the (001) monoclinic Mg6Th9N16 surface (space group C2/m, No. 12) was studied in ML-DFT-r2SCAN, where its E_surf equals 1.04 J m⁻².
Within ML-r2SCAN+rVV10, amorphous Ti0.29As0.49S0.22 (remark: a learned potential made the glass) is found to have a mass density of 4.38 g cm⁻³.
Within ML-r2SCAN+rVV10 with HSE06 band edges, TaO2(100)/KNdS2(10-14) (remark: this method failed a lab check; 4f levels left out) is found to have an n-type SBH of 0.62 eV.
Within ML-DFT-r2SCAN, the (0001) surface of Tb3H2Sn3 (space group P-3m1) is found to have an electron work function of 3.52 eV.
The point defect V_N in monoclinic Be2NbN3 (space group Cc, No. 9) (growth conditions giving the lowest defect formation energy) was studied in ML-r2SCAN with HSE06 band edges (remark: further charges may be stable), where its ΔHf (EF = E_VBM + Eg/2) equals 0.72 eV.
Within ML-DFT-r2SCAN, LiTl3O2 (space group C2/m) is found to have a direction-averaged phonon thermal conductivity of the isotopically pure crystal at 300 K from the Boltzmann transport equation with r2SCAN of 0.95 W/(m·K).
Cs7TaSn7Hg7HS23 (space group P21/m) was studied in ML-r2SCAN+rVV10, where its ΔHf equals -0.73 eV per atom.
the (11-1) monoclinic YFe3O6 surface (space group C2/c, No. 15) was studied in ML-r2SCAN+rVV10, where its ionization potential equals 5.54 eV.
YPd3(110)/Rb2PtCl6(111) was studied in ML-r2SCAN+rVV10 with HSE06 band edges (remark: this method failed a lab check), where its n-type SBH equals 0.50 eV.
Within ML-r2SCAN with HSE06's shift, amorphous aluminum silicon oxynitride (Si/(Al+Si) = 0.4, N/(N+O) = 0.33) (remark: a learned potential made the glass; this method failed a lab check) is found to have an estimated Tauc band gap of 5.18 eV.
the In0.75Ga0.25As0.625P0.375–Al0.1875Ga0.8125As0.125Sb0.875 heterointerface on a (001) AlAs0.625Sb0.375 substrate was studied in ML-HSE06 + SOC (remark: this method failed a lab check), where its valence-band edge of the first layer above that of the second layer equals -0.80 eV.
Y10AlGa3As5 (space group Cm) was studied in ML-DFT-r2SCAN, where its ΔHf equals -1.22 eV per atom.
Within ML-DFT-r2SCAN, monoclinic CsLiMg2O3 (space group C2/m, No. 12) is found to have a hole mass of 3.9 m_0.
Within ML-DFT-r2SCAN, the (232) triclinic Co3Rh(PO4)2 surface (space group P-1, No. 2) is found to have an E_surf of 0.91 J m⁻².
Within ML-DFT-HSE06, the point defect Mn_Al in rhombohedral AgAlO2 (space group R-3m, No. 166) (remark: further charges may be stable) is found to have a transition level ε(+1/0) measured from the VBM of 1.09 eV.
Within ML-r2SCAN+U, K2CuNiF6 (space group P4/mmm) is found to have a modulus of rigidity of 37.6 GPa.
Within ML-DFT-HSE06, monoclinic Na3Li3Sc4O9 (space group Cm, No. 8) (remark: without LO-TO splitting) is found to have an ω_max(Γ) of 682 cm^-1.
Within ML-r2SCAN with HSE06 band edges, the point defect V_O in monoclinic Ca3Sc4O9 (space group C2/m, No. 12) (remark: further charges may be stable) is found to have a transition level ε(0/−1) measured from the VBM of 4.76 eV.
orthorhombic KRbMgBr2F2 (space group Pnma, No. 62) was studied in ML-DFT-r2SCAN, where its ΔHf equals -2.65 eV per atom.
the (110) cubic TiNi27Si26 surface (space group Pm-3m, No. 221) was studied in ML-DFT-r2SCAN, where its electron work function equals 4.72 eV.
Within an ML model of the study of a defect (r2SCAN+rVV10, against HSE06's band edges, with one trapped carrier's self-interaction removed), the point defect Na_Mg in cubic ordered Mg0.25Cd0.75Te (space group P-43m, No. 215) (remark: further charges may be stable) is found to have an E_form (mid-gap Fermi level, growth conditions favoring the defect) of 0.52 eV.
Within ML-DFT-r2SCAN, monoclinic CrNiN (space group C2/m, No. 12) is found to have a ΔHf of -0.30 eV per atom.
triclinic CaLaO3 (space group P1, No. 1) was studied in ML-r2SCAN+U, where its modulus of rigidity equals 43.5 GPa.
Pbca HfO2(010) on Ia-3 In2O3(110) was studied in ML-r2SCAN+rVV10 with HSE06 band edges, where its valence-band edge of the film above that of the substrate equals -0.08 eV.
Within ML-r2SCAN+rVV10, 1L PtTe2 supported on ZrSiTe is found to have an unrelaxed work of separation W_sep of 0.29 J m⁻².
1L SnO supported on TaN(100) was studied in ML-r2SCAN+rVV10, where its unrelaxed work of separation W_sep equals 1.64 J m⁻².
Within ML-DFT-r2SCAN, amorphous Sn0.62In0.24Ga0.14O1.81 (remark: a learned potential made the glass) is found to have a static relative permittivity of 14.7.
the (103) tetragonal Lu6Al2C surface (space group P4/mmm, No. 123) was studied in ML-r2SCAN+rVV10, where its E_surf equals 1.58 J m⁻².
Within ML-DFT-r2SCAN, amorphous Ge0.45As0.07Te0.32Se0.16 (remark: a learned potential made the glass) is found to have a static relative permittivity of 25.2.
Within ML-r2SCAN with HSE06's shift, amorphous Al0.47Zr0.47Si0.06O1.765 (remark: a learned potential made the glass; this method failed a lab check) is found to have an estimated Tauc band gap of 5.41 eV.
amorphous Si41Sb15Se28Te16 was studied in ML-r2SCAN with HSE06's shift (remark: a learned potential made the glass; this method failed a lab check), where its estimated Tauc band gap equals 1.13 eV.
Within ML-DFT-r2SCAN, ZrCu6Al6 (space group Immm) is found to have a ΔHf of -0.35 eV per atom.